Values estimated by a neural network for possibly hypothetical materials (not simulated directly).

Within ML-r²SCAN+U, the (001) face of BaCrP2O7 (space group P-1) (from the bulk band edges) is found to have an IP of 4.3 eV.

The (100) surface of La3AgIn2Te8 (space group I-42d) (from the bulk band edges) was studied in ML-HSE06, where its IP equals 5.4 eV.

Within ML-r2SCAN, the (0001) face of Sr3Ga2ZrO8 (space group P-3m1) (from the bulk band edges) is found to have an IP of 4.8 eV.

The (100) surface of NaCaCl3 (space group Pnma) (from the bulk band edges) was studied in ML-HSE06, where its IP equals 8.8 eV.

Within ML-HSE06, the (112) face of Cs2PtI4 (space group P4/mmm) (from the bulk band edges) is found to have an IP of 5.7 eV.

Within ML-HSE06, the (110) surface of Ra2MgUO6 (space group Fm-3m) (from the bulk band edges) is found to have an IP of 6.9 eV.

Within ML-HSE06, the (110) face of InAg6Ge7As5P12 (space group Cm) (from the bulk band edges) is found to have an IP of 4.9 eV.

The (113) face of LiAl5Te8 (space group P-42m) (from the bulk band edges) was studied in ML-HSE06, where its IP equals 5.9 eV.

Within ML-r2SCAN, the (100) face of Zn2SiO4 (space group C2/m) (from the bulk band edges) is found to have an IP of 6.5 eV.

Within ML-HSE06, the (10-1) face of CuMn2O4 (space group P21/c) (from the bulk band edges) is found to have an IP of 6.2 eV.

Within ML-HSE06, the (101) surface of Ba2Ca3Nb6O20 (space group P42/mmc) (from the bulk band edges) is found to have an IP of 6.8 eV.

The (100) surface of Ag2RuSeS4 (space group Pmn21) (from the bulk band edges) was studied in ML-r²SCAN+rVV10, where its IP equals 5.3 eV.

Within ML-HSE06, the (100) surface of LaIn3O6 (space group Pmc21) (from the bulk band edges) is found to have an IP of 6.6 eV.

Within ML-HSE06, the (110) surface of SnAs2 (space group P21/c) (from the bulk band edges) is found to have an IP of 5.0 eV.

Within ML-r2SCAN, the (101) face of CaMgF4 (space group I41/a) (from the bulk band edges) is found to have an IP of 8.4 eV.

The (100) surface of Sn6PtO8 (space group F-43m) (from the bulk band edges) was studied in ML-r2SCAN, where its IP equals 5.2 eV.

The (103) face of Na3Ca2SbO6 (space group Fddd) (from the bulk band edges) was studied in ML-r2SCAN, where its IP equals 5.0 eV.

Within ML-HSE06, the (10-10) face of Pr2O2Se (space group P-3m1) (from the bulk band edges) (remark: 4f levels left out) is found to have an IP of 6.0 eV.

The (0001) face of As2Se2S (space group R-3m) (from the bulk band edges) was studied in ML-r²SCAN+rVV10, where its IP equals 5.2 eV.

The (13-1) face of As2O5 (space group C2/m) (from the bulk band edges) was studied in ML-r2SCAN, where its IP equals 9.3 eV.

Within ML-r²SCAN+rVV10, the (10-12) face of LiSrSb (space group P63/mmc) (from the bulk band edges) is found to have an IP of 3.6 eV.

The (110) face of SrSn3F12 (space group P21) (from the bulk band edges) was studied in ML-HSE06, where its IP equals 8.1 eV.

The (001) surface of MgZn3Te4 (space group I-42m) (from the bulk band edges) was studied in ML-HSE06, where its IP equals 5.7 eV.

The (310) surface of SrFeOS (space group Cmcm) (from the bulk band edges) was studied in ML-HSE06, where its IP equals 4.5 eV.